Surrogate-model predictions

Compound & Symmetry & System & Functional & Remark & Result \\
\hline
alpha-aluminum(III) oxide & R$\bar{3}$c, rhombohedral & $\mathrm{Ni_{i}}$–$\mathrm{Ti_{Al}}$ & estimated HSE06 hybrid DFT & - & association energy ($\mathrm{Ti_{Al}}^{1+}$ + $\mathrm{Ni_{i}}^{3+}$ → ($\mathrm{Ti_{Al}}$-$\mathrm{Ni_{i}}$)$^{4+}$, isolated defects minus complex) -1.48 eV \\
4H-carborundum & P6$_3$mc, hexagonal & $\mathrm{Ti_{Si}}$–$\mathrm{In_{C}}$ & ML-HSE06 hybrid DFT & - & association energy ($\mathrm{In_{C}}^{1+}$ + $\mathrm{Ti_{Si}}^{0}$ → ($\mathrm{In_{C}}$-$\mathrm{Ti_{Si}}$)$^{1+}$, isolated defects minus complex) 0.92 eV \\
wurtzite GaN & P63mc & Ge on Ga's site next to interstitial Co & ML-estimated HSE06 hybrid DFT & - & association energy ($\mathrm{Ge_{Ga}}^{1+}$ + $\mathrm{Co_{i}}^{1+}$ + 2 e⁻ → ($\mathrm{Ge_{Ga}}$-$\mathrm{Co_{i}}$)$^{0}$, isolated defects minus complex) -0.36 eV \\
cubic yttrium sesquioxide & Ia$\bar{3}$, cubic & $\mathrm{Ti_{Y}}$–$\mathrm{Al_{Y}}$ & ML-HSE06 hybrid DFT & shallow levels aren't counted & (1+/0) donor level above the valence band 3.89 eV \\
zircon-type hafnium(IV) silicate & - & $\mathrm{Cu_{i}}$–$\mathrm{Be_{i}}$ & estimated HSE06 hybrid DFT & - & association energy (neutral defects, isolated defects minus complex) 1.12 eV \\
m-hafnium(IV) oxide & - & $\mathrm{Y_{Hf}}$–$\mathrm{S_{O}}$ & estimated HSE06 hybrid DFT & shallow levels aren't counted & (3+/1+) transition level above the valence band 1.7 eV \\
monoclinic zirconium(IV) oxide & - & $\mathrm{Fe_{i}}$–$\mathrm{C_{i}}$ & ML-predicted HSE06 hybrid DFT & shallow levels aren't counted & (7+/6+) transition level above the valence band 0.84 eV \\
zinc-blende cadmium(II) telluride & - & interstitial Ti ($\mathrm{Ti_{i}}$) diffusion, q = +3 & ML-estimated r2SCAN meta-GGA & - & migration barrier 1.22 eV \\
ZnSe & F-43m & Y migration by the interstitial mechanism, zinc-blende, charge +3 & ML-predicted r2SCAN meta-GGA & - & migration barrier 1.45 eV \\
magnesium monoxide & Fm$\bar{3}$m, cubic & $\mathrm{Zr_{Mg}}$–$\mathrm{Hf_{Mg}}$ & surrogate HSE06 hybrid DFT & - & association energy ($\mathrm{Hf_{Mg}}^{2+}$ + $\mathrm{Zr_{Mg}}^{1+}$ → ($\mathrm{Hf_{Mg}}$-$\mathrm{Zr_{Mg}}$)$^{3+}$, isolated defects minus complex) -0.77 eV \\
bixbyite diindium trioxide & Ia$\bar{3}$, cubic & $\mathrm{Mo_{In}}$–$\mathrm{Ca_{In}}$ & estimated HSE06 hybrid DFT & - & association energy (neutral defects, isolated defects minus complex) 2.67 eV \\
3C-gallium monophosphide & - & $\mathrm{Fe_{i}}$–$\mathrm{Cd_{Ga}}$ & surrogate HSE06 hybrid DFT & shallow levels aren't counted & (0/1-) acceptor level above the valence band 1.57 eV \\